| Compound | Symmetry | System | Theory | Remark | Result |
|---|---|---|---|---|---|
| tetragonal La12EuSc3Zn5Si2(120) | I4/m | - | ML-r²SCAN | - | electron work function 2.84 eV |
| orthorhombic Mg$_{2}$MnRh$_{3}$ | Cmmm | - | ML-r²SCAN | - | K$_{0}$ 144 GPa |
| Cd$_{0.8125}$Mg$_{0.1875}$S$_{0.375}$Se$_{0.625}$/Hg$_{0.0625}$Cd$_{0.9375}$S$_{0.125}$Se$_{0.5625}$Te$_{0.3125}$ on a (001) CdTe substrate | - | - | ML-HSE06 with spin–orbit coupling | this method failed a lab check | conduction band offset (Hg$_{0.0625}$Cd$_{0.9375}$S$_{0.125}$Se$_{0.5625}$Te$_{0.3125}$ relative to Cd$_{0.8125}$Mg$_{0.1875}$S$_{0.375}$Se$_{0.625}$) -0.17 eV |
| hexagonal Cu$_{5}$(AsO$_{4}$)$_{3}$F | P6$_{3}$/m | F vacancy migration, ion charge: -1, path: the easiest | ML-r2SCAN on a learned potential's paths | - | migration energy barrier 0.95 eV |
| Ge/ZnTe$_{0.5625}$S$_{0.4375}$ on a (001) GaAs substrate | - | - | ML-HSE06 with spin–orbit coupling | this method failed a lab check | valence band offset (Ge relative to ZnS$_{0.4375}$Te$_{0.5625}$) 0.88 eV |
| LaOBr(001) [P4/nmm]/Cu$_{2}$CdSnS$_{4}$(001) [I$\bar{4}$2m] interface | - | - | ML-r2SCAN+rVV10 | this method failed a lab check | W$_{sep}$ 0.37 J/m2 |
| PtIn$_{2}$(111) [Fm$\bar{3}$m]/AgGaS$_{2}$(110) [I$\bar{4}$2d] stack | - | - | ML-r2SCAN+rVV10 with HSE06 band edges | this method failed a lab check | φ$_{Bn}$ 1.01 eV |
| triclinic Y$_{2}$GeO$_{4}$(CO$_{3}$) | P$\bar{1}$ | neutral Va$_{C}$ center, C-rich | ML-r²SCAN | - | E$_{form}$ 7.47 eV |